According to ML-r2SCAN+U, CsFeHO10P3 (C2) has a density-of-states mass of conduction electrons of 23 m0.
At the ML-r2SCAN+rVV10 level, K2HF (R-3m) shows a density-of-states mass of conduction electrons of 0.9 m0.
According to ML-r²SCAN, GeIn4Se6Te (Pm) has a density-of-states mass of conduction electrons of 0.4 m0.
At the ML-r2SCAN+U level, LiCrV(PO4)2(OH)2 (P1) shows a density-of-states mass of conduction electrons of 6 m0.
According to ML-r2SCAN+U, Cs2F6NaV (R-3m) has a density-of-states mass of conduction electrons of 18 m0.
According to ML-r²SCAN, K2MgO2 (P-1) has a density-of-states mass of conduction electrons of 0.4 m0.
At the ML-r2SCAN+rVV10 level, Bi2S6Sr5Te2 (P-3m1) shows a density-of-states mass of conduction electrons of 0.5 m0.
According to ML-r2SCAN+rVV10, BrScSe (P2_1/c) has a density-of-states mass of conduction electrons of 4 m0.
At the ML-r2SCAN+rVV10 level, H2La2SeTe (P-3m1) shows a density-of-states mass of conduction electrons of 0.8 m0.
At the ML-r²SCAN level, La8RhW9IO44 (P-1) shows a density-of-states mass of conduction electrons of 8 m0.
At the ML-r2SCAN+U level, CaFe4NiO8 (C2/m) shows a density-of-states mass of conduction electrons of 3 m0.
At the ML-r2SCAN+rVV10 level, Ag2SiSe2S (Cmc21) shows a density-of-states mass of conduction electrons of 0.21 m0.
At the ML-r²SCAN level, BaSnTe2 (R-3m) shows a density-of-states mass of conduction electrons of 0.6 m0.
According to ML-r2SCAN+rVV10, Bi3S6Y (P2_1/m) has a density-of-states mass of conduction electrons of 1.1 m0.
According to ML-r²SCAN, AlCo4CuSe8 (F-43m) has a density-of-states mass of conduction electrons of 2.1 m0.
According to ML-r²SCAN, Ca2Sb2O7 (Fd-3m) has a density-of-states mass of conduction electrons of 0.26 m0.
According to ML-r2SCAN+U+rVV10, Cl18K3LaPu2Tl6 (P4_122) has a density-of-states mass of conduction electrons of 16 m0.
At the ML-r²SCAN level, C18H20N6O6 (Cmc2_1) shows a density-of-states mass of conduction electrons of 8 m0.
According to ML-r2SCAN+rVV10, Tl2ZnBr4 (P21) has a density-of-states mass of conduction electrons of 1.2 m0.
At the ML-r²SCAN level, K2SrCd2O4 (C2/m) shows a density-of-states mass of conduction electrons of 0.4 m0.
According to ML-r²SCAN, CuF8HgLi2 (Cmmm) has a density-of-states mass of conduction electrons of 11 m0.
According to ML-r²SCAN, Cl3CuRb (C2/c) has a density-of-states mass of conduction electrons of 12 m0.
According to ML-r2SCAN+rVV10, Cs2Li2TeSe (P4mm) has a density-of-states mass of conduction electrons of 0.4 m0.
According to ML-r2SCAN+rVV10, Y4O5 (P2) has a density-of-states mass of conduction electrons of 1.2 m0.
According to ML-r2SCAN+rVV10, C10H10Cl2N2Al (P-1) has a density-of-states mass of conduction electrons of 7 m0.
At the ML-r2SCAN+U level, O10TiV2W (P2_1) shows a density-of-states mass of conduction electrons of 1.9 m0.
At the ML-r2SCAN+U+rVV10 level, I4NiTe (P-1) shows a density-of-states mass of conduction electrons of 3 m0.
According to ML-r2SCAN+U, O16P4SbV3 (Pm) has a density-of-states mass of conduction electrons of 7 m0.
According to ML-r2SCAN+U, Rb4CoGe2O7 (P-1) has a density-of-states mass of conduction electrons of 0.4 m0.
At the ML-r²SCAN level, AcNp2O9Rb3 (Pbca) shows a density-of-states mass of conduction electrons of 12 m0.
According to ML-r2SCAN+rVV10, anti-bixbyite Mg3P2 has a density-of-states mass of conduction electrons of 0.6 m0.
At the ML-r2SCAN+rVV10 level, C4H8Cl2GeO2 (C2/c) shows a density-of-states mass of conduction electrons of 4 m0.